These calculated values have been blurred a little, so none is exact

| Crystal | Symmetry | Case | Method | Remark | Result |
|---|---|---|---|---|---|
| monoclinic HfO2 | P21/c | W on Hf's site next to a vacancy of O | approximate HSE06 hybrid DFT | - | transition level above valence band (+2/+1) 3.81 eV |
| 4H-SiC | - | Nᵢ-C_Si | approximate HSE06 hybrid DFT | C_Si–N_i(+2) can rearrange into a lower defect; the host may rearrange around C_Si–N_i(+2); C_Si–N_i(+1) can rearrange into a lower defect; the host may rearrange around C_Si–N_i(+1); C_Si–N_i can rearrange into a lower defect | transition level above valence band (+2/+1) 0.98 eV |
| α-Al2O3 | R-3c | Ca on Al's site next to a vacancy of O | approximate HSE06 hybrid DFT | - | binding energy (positive if they attract) (between neutral defects) 4.56 eV |
| HfZrO4 | Pc | Ta on Hf's site next to a vacancy of Hf, an ordered alloy | approximate HSE06 hybrid DFT | the host may rearrange around Ta_Hf–v_Hf(+1); v_Hf(0) can rearrange into a lower defect; the host may rearrange around v_Hf(0); v_Hf can rearrange into a lower defect | binding energy (positive if they attract) (Ta_Hf(+1) + v_Hf(0) → Ta_Hf–v_Hf(+1)) 0.42 eV |
| AlN | - | Zr_Al-Hf_Al | approximate HSE06 hybrid DFT | - | binding energy (positive if they attract) (Fermi level at the valence band's top) -0.65 eV |
| Si | - | Oᵢ-Zn_Si | approximate HSE06 hybrid DFT | - | binding energy (positive if they attract) (Fermi level at mid-gap) 0.29 eV |
| beta-Ga2O3 | C2/m | Cl on O's site next to Si on Ga's site | approximate HSE06 hybrid DFT | - | binding energy (positive if they attract) (Cl_O(+1) + Si_Ga(+1) → Cl_O–Si_Ga(+2)) -0.57 eV |
| GaN | - | Nᵢ-P_N | approximate HSE06 hybrid DFT | - | binding energy (positive if they attract) (between neutral defects) -0.07 eV |
| C | #227 | Ar diffusing interstitially, diamond-cubic, net charge 0 | approximate r2SCAN meta-GGA | At the highest saddle the closed shell isn't the lowest electronic state | migration barrier (in all three dimensions) 3.17 eV |
| GaAs | - | Ga_As-Cu_Ga | approximate HSE06 hybrid DFT | Cu_Ga–Ga_As can rearrange into a lower defect | transition level above valence band (-1/-2) 0.49 eV |
| cubic Y₂O₃ | - | Hᵢ-Si_Y | approximate HSE06 hybrid DFT | - | binding energy (positive if they attract) (Si_Y(+1) + H_i(+1) → Si_Y–H_i(+2)) 0.23 eV |